Surrogate-model predictions

estimated r2SCAN+rVV10 gives Fm3̄m Pd(100) on top of Fm3̄m K₂SnCl₆(100) (remark: this method failed a lab check: work of separation) an interface separation energy of 0.45 J m-2.
estimated r2SCAN+rVV10 gives Pbcn MgNb₂O₆(100) on top of Immm RbO(011) an interface separation energy of 1.16 J m-2.
estimated r2SCAN+rVV10 gives Pb(001) on Si3N4(10−10) (β-silicon nitride structure) (remark: this method failed its lab check) a work of interfacial separation per unit area of 0.62 J m-2.
estimated r2SCAN+rVV10 predicts that Immm Na₂PtO₂(011) on top of Cc Cu₂SiS₃(010) has an interface separation energy of 0.6 J m-2.
estimated r2SCAN+rVV10 gives Cmcm ZrSi2(001) on P63/mmc NiAs(10-10) an interface separation energy of 1.85 J m-2.
estimated r2SCAN+rVV10 gives I4/mmm NbGa₃(001) on top of Pm3̄m FeNi₃(110) an interface separation energy of 4.11 J m-2.
estimated r2SCAN+rVV10 predicts that Im3̄m Nb(100) on top of Fm3̄m HgPo(100) has an interface separation energy of 2.74 J m-2.
estimated r2SCAN+rVV10 predicts that Pnma SrCaGe(001) on top of R3̄m NiBr₂(0001) has an interface separation energy of 0.53 J m-2.
estimated r2SCAN+rVV10 gives Fm3̄m NiSi₂(111) on top of Pm3̄n Nb₃Pt(110) an interface separation energy of 4.12 J m-2.
estimated r2SCAN+rVV10 gives P4/nmm InBi(001) on top of P6₃/mmc Co(101̄0) an interface separation energy of 1.83 J m-2.
estimated r2SCAN+rVV10 gives I4/mmm Pt₂Si(101) on top of P312 SrGeTeO₆(112̄0) (remark: this method failed a lab check: work of separation) an interface separation energy of 1.5 J m-2.
estimated r2SCAN+rVV10 gives Fm3̄m CaSe(100) on top of Fm3̄m SrF₂(111) an interface separation energy of 0.45 J m-2.
estimated r2SCAN+rVV10 predicts that Ru(0001) on TaN-ended Ta2N(11−21) (ε-Fe2N structure) (remark: this method has passed no lab check, and failed one on pairs that react) has a work of interfacial separation per unit area of 5.06 J m-2.
estimated r2SCAN+rVV10 predicts that P4₂/mnm TiO₂(100) on top of P3₁21 BiPO₄(101̄0) has an interface separation energy of 0.56 J m-2.
estimated r2SCAN+rVV10 gives Cmcm ZrSi2(010) on P63mc AlN(11-20) (remark: this method failed a lab check: work of separation) an interface separation energy of 3.25 J m-2.
estimated r2SCAN+rVV10 predicts that Pnma PtSi(100) on top of P6₃/mmc Er(0001) has an interface separation energy of 4.04 J m-2.